Calculated results with some random noise added

monoclinic hafnium dioxide [P21/c, #14], nitrogen-magnesium pair (NO–MgHf)
functional: approximate HSE06
remark: the host may rearrange around Mg_Hf–N_O(+5); Mg_Hf–N_O(+5) may not be converged; Mg_Hf–N_O(+3) has rearranged away from the named sites
(5+/3+) thermodynamic transition level below the conduction band edge: 5.71 eV

gallium mononitride, tin-oxygen pair (SnGa–ON)
functional: approximate HSE06
binding energy of the complex for neutral pair from neutral constituents (energy released on pairing): 0.47 eV

LaAlO3 [R-3c], Mo migration by the interstitial mechanism, rhombohedral, charge +2, unpaired electrons: 4
functional: approximate r2SCAN
remark: If the spin changes on the way, to 2 unpaired electrons, the barrier in r2SCAN could be as low as 0.89 eV; If the spin changes on the way, to 2 unpaired electrons, the barrier in HSE06 could be as low as 0.89 eV; If the spin changes on the way, to 0 unpaired electrons, the barrier in r2SCAN in the smaller cell could be as low as 1.03 eV; In r2SCAN, in the smaller cell, this record's own spin lies at only 1.24 eV at the highest saddle of the path with 0 unpaired electrons
migration energy (Em) for three-dimensional transport: 2.39 eV

elemental silicon, oxygen-carbon pair (O_i–C_Si)
functional: approximate HSE06
binding energy of the complex for C_Si^{0} + O_i^{0} → (C_Si-O_i)^{0} (energy released on pairing): 0.5 eV

4H-SiC [P63mc], Sc on Si's site next to Sc on Si's site
functional: approximate HSE06
binding energy of the complex for Sc_Si^{-} + Sc_Si^{-} → (Sc_Si-Sc_Si)^{2-} (energy released on pairing): -0.44 eV

indium monophosphide, tin-phosphorus pair (SnIn–PIn)
functional: approximate HSE06
(2+/+) thermodynamic transition level above the valence band edge: 0.63 eV

boron nitride [F-43m, #216], diffusion of nitrogen-site carbon via nitrogen vacancies, zinc-blende, q = 0
functional: approximate r2SCAN
migration energy (Em) for three-dimensional transport: 7.1 eV

tin(IV) oxide [P42/mnm, #136], diffusion of tin-site titanium via tin vacancies, rutile, q = -4
functional: approximate HSE06
migration energy barrier along the [0 0 1] direction: 3.28 eV